Output of a DFT surrogate for materials that may not exist (not calculations)

Formula & Space group & System & Functional & Remark & Result \\
\hline
Ca6N2Se3 & R-3c & - & ML-r²SCAN & - & m_h* 0.93 m_0 \\
Zr₅IrZn₄ intermetallic & P4/mmm, #123 & - & ML-HSE & - & predicted electronic band gap 0.00 eV \\
TiCrMn intermetallic & Imma, #74 & - & ML-r²SCAN & - & plasma energy 3.69 eV \\
zinc tin oxide (ZnSn₂O₃) & Cmcm, #63 & - & ML-r2SCAN+rVV10 & - & direction-averaged phonon thermal conductivity of the isotopically pure crystal at 300 K from the Boltzmann transport equation with r2SCAN 3.8 W/mK \\
yttrium vanadium sulfide (YVS₄) & I4₁/amd, #141 & (100) face, from the bulk band edges & ML-HSE & - & ionization potential 7.17 eV \\
K₁₆Ce₉O₂₅(O₂) & Cm, #8 & - & ML-r²SCAN & - & predicted electronic band gap 1.54 eV \\
Ag₂WO₄ (silver tungstate) & P1̄, #2 & point defect V_O & ML-HSE & further charges may be stable & transition level ε(+1/0) measured from the VBM 1.64 eV \\
hafnium telluride (Hf₄Te₅) & I4/m, #87 & - & ML-r2SCAN+rVV10 & - & predicted electronic band gap 0.00 eV \\
francium manganese nickel fluoride (FrMn₂NiF₁₀) & Cm, #8 & - & ML-r2SCAN+U & - & m_h* 4.4 m_0 \\
rhombohedral LaAlO₃(112̄0) on rhombohedral RbDyS₂(112̄0), coincidence cell 2 & - & - & ML-r2SCAN+rVV10 with HSE06 band edges & 4f levels left out & hole barrier from LaAlO₃ into RbDyS₂ -1.79 eV \\
Ag3CuIn4Te8 & P-4 & (103) surface & ML-r2SCAN+rVV10 & - & surface formation energy 0.46 J/m^2 \\
BaS (barium sulfide) & Fm3̄m, #225 & (100) face & ML-r²SCAN & - & ionization potential 4.41 eV \\
LuVO₄ (lutetium orthovanadate) & I4₁/amd, #141 & point defect Pr_Lu, at the chemical potential limit most favorable to the defect & ML-r2SCAN with HSE06 band edges & further charges may be stable & formation energy with the Fermi level at midgap 0.34 eV \\
Si/Si₀.₇₈₁₂₅Ge₀.₂₁₈₇₅, pseudomorphic on GaP(001) & - & - & ML-HSE06 + spin-orbit coupling & this method failed a lab check & hole barrier from Si into Si₀.₇₈₁₂₅Ge₀.₂₁₈₇₅ -0.21 eV \\
Ca2ZrSnO6 & R3 & - & ML-r²SCAN & - & m_h* 4.7 m_0 \\
gallium aluminum phosphide (GaAlP₂) & R3m, #160 & point defect Si_Al & ML-DD-RSH-CAM & further charges may be stable & transition level ε(+1/0) measured from the VBM 2.35 eV \\
magnesium mercury selenide (MgHg₃Se₄) & P4̄3m, #215 & point defect Naᵢ & an ML model of the study of a defect (r2SCAN+rVV10, against HSE06's band edges) & further charges may be stable & E_form (mid-gap Fermi level, growth conditions favoring the defect) -0.05 eV \\
Y₄IrCu₃ intermetallic & Im3̄m, #229 & - & ML-r²SCAN & - & plasma energy 4.67 eV \\
GaAs/In0.5Al0.3125Ga0.1875P on GaAs(001) & - & - & ML-HSE06 + spin-orbit coupling & this method failed a lab check & hole barrier from GaAs into In₀.₅Al₀.₃₁₂₅Ga₀.₁₈₇₅P 0.65 eV \\
BaAg₂AuIn intermetallic & C2/m, #12 & - & ML-r²SCAN & - & predicted electronic band gap 0.00 eV \\
LaRhAsO(102) surface & P4/nmm, #129 & - & ML-r²SCAN & - & S adsorption energy (r2SCAN) -1.29 eV \\
tetragonal MgF₂(100) on anti-Ruddlesden–Popper Ca₄Bi₂O(001) & - & - & ML-r2SCAN+rVV10 with HSE06 band edges & - & hole barrier from MgF₂ into Ca₄Bi₂O -7.20 eV \\
NaBi(SeO4)2 & C2/m & - & ML-r²SCAN & - & direction-averaged phonon thermal conductivity of the isotopically pure crystal at 300 K from the Boltzmann transport equation with r2SCAN 1.05 W/mK \\
RaSr₂(PO₄)₂ & R3̄m, #166 & - & ML-r2SCAN, without spin-orbit coupling, over all directions & - & effective mass of electrons 0.49 m_0 \\
Gd₂MgBe₂Si₂O₁₀ & P1, #1 & - & ML-r²SCAN & - & predicted electronic band gap 4.59 eV \\
rubidium lead chromium chloride (RbPbCrCl₆) & P312, #149 & - & ML-r2SCAN+U+rVV10 & - & E_f -1.56 eV/atom \\
Cs2Te2Se & Cc & - & ML-r2SCAN+rVV10 & - & direction-averaged phonon thermal conductivity of the isotopically pure crystal at 300 K from the Boltzmann transport equation with r2SCAN 0.38 W/mK \\
layered boron nitride-structured BN(0001)/Tl(0001) interface & - & - & ML-r2SCAN+rVV10 with HSE06 band edges & - & Φ_Bn 2.32 eV \\
K₃Li₃Gd₂In₄O₁₂ & C2/m, #12 & - & ML-HSE & - & predicted electronic band gap 4.02 eV \\
neodymium nickel silicide (NdNiSi₂) & Cmcm, #63 & (110) face & ML-r²SCAN & - & E_vac − E_F 2.95 eV \\
NbN(100)/ZrS₃ monolayer & - & - & ML-r2SCAN+rVV10 & - & unrelaxed work of separation W_sep 2.65 J/m^2 \\
cubic PbS(110) on monoclinic Nb₂O₅(001) & - & - & ML-r2SCAN+rVV10 with HSE06 band edges & - & hole barrier from PbS into Nb₂O₅ 3.57 eV \\